Values estimated by a neural network for real and hypothetical materials:

At the ML-r²SCAN+rVV10 level, Fr3SiGe2Te3Se6 (P-1, triclinic) shows a bulk modulus (K) of 15 GPa.
At the ML-DFT (r2SCAN) level, CaHg5Pt6 (Cmmm, orthorhombic) shows a bulk modulus (K) of 140 GPa.
According to ML-DFT (r2SCAN), Sc2ZnTiN (P4/mmm, tetragonal) has a bulk modulus (K) of 127 GPa.
At the ML-r²SCAN+U level, MgGaCoF6 (P1, triclinic) shows a bulk modulus (K) of 79 GPa.
According to ML-DFT (r2SCAN), Ni2Co (Immm, orthorhombic) has a bulk modulus (K) of 220 GPa.
According to ML-DFT (r2SCAN), Sc2BeTiN (P4/mmm) has a bulk modulus (K) of 124 GPa.
At the ML-DFT (r2SCAN) level, SrFe2B2 (I4/mmm) shows a bulk modulus (K) of 78 GPa.
At the ML-DFT (r2SCAN) level, SrZn2O3 (Immm, orthorhombic) shows a bulk modulus (K) of 134 GPa.
According to ML-DFT (r2SCAN), BaZrSb4Si4 (P4/mmm) has a bulk modulus (K) of 59 GPa.
At the ML-DFT (r2SCAN) level, ZrMn2Ti2 (I4/mmm, tetragonal) shows a bulk modulus (K) of 85 GPa.
At the ML-DFT (r2SCAN) level, NbAuRhAl (Pmmm, orthorhombic) shows a bulk modulus (K) of 198 GPa.
According to ML-r²SCAN+U, NiAsO4 (Pnma) has a bulk modulus (K) of 72 GPa.
At the ML-r²SCAN+rVV10 level, C10H8CdFN3Te (P-1) shows a bulk modulus (K) of 12 GPa.
At the ML-DFT (r2SCAN) level, LaCuNiRh (C2/m, monoclinic) shows a bulk modulus (K) of 112 GPa.
According to ML-DFT (r2SCAN), Th6Be2Al9Au6 (Pmmm, orthorhombic) has a bulk modulus (K) of 107 GPa.
At the ML-DFT (r2SCAN) level, Cu6PPdSe5 (P-1, triclinic) shows a bulk modulus (K) of 74 GPa.